Surrogate-model predictions

P63/mmc Ti3Al(10-10) on Im-3m Nb(110) by surrogate r2SCAN+rVV10 -> work of separation 4.02 J/m²
P-6m2 MoC(10-10)/Pnnm RuAs2(101) by surrogate r2SCAN+rVV10 (remark: this method failed a lab check: work of separation) -> work of separation 3.36 J/m²
Pnma SrCaGe(100)/R-3c AlF3(10-11) by surrogate r2SCAN+rVV10 -> work of separation 0.98 J/m²
C2/m Hf2Te(100) on Pnma YAlO3(100) by surrogate r2SCAN+rVV10 (remark: this method failed a lab check: work of separation) -> work of separation 1.5 J/m²
Fd-3m HfMo2(111)/P6/mmm ScB2(10-11) by surrogate r2SCAN+rVV10 -> work of separation 4.48 J/m²
Pm-3m LaZn(110)/P-1 Mg2V2O7(001) by surrogate r2SCAN+rVV10 (remark: this method failed a lab check: work of separation) -> work of separation 1.66 J/m²
C2/m TaSb2(001)/Pna2_1 MgSiN2(010) by surrogate r2SCAN+rVV10 (remark: this method failed a lab check: work of separation) -> work of separation 2.24 J/m²
Cmcm CaAg(010) on P21 HfZrO4(10-2) [ferroelectric hafnia (210)] by surrogate r2SCAN+rVV10 (remark: this method failed a lab check: work of separation) -> work of separation 1.9 J/m²
F-43m BeSe(100)/Fm-3m LiCl(100) by surrogate r2SCAN+rVV10 -> work of separation 0.6 J/m²
Imma BaAg2(011)/Fm-3m KBr(100) by surrogate r2SCAN+rVV10 (remark: this method failed a lab check: work of separation) -> work of separation 0.4 J/m²
Pm-3n Mo3Ga(110)/Pm-3m CsPbBr3(110) by surrogate r2SCAN+rVV10 (remark: this method failed a lab check: work of separation) -> work of separation 1.43 J/m²
Fm-3m Pt(111)/I4/mmm Ba2ZnN2(001) by surrogate r2SCAN+rVV10 (remark: this method failed a lab check: work of separation) -> work of separation 1.6 J/m²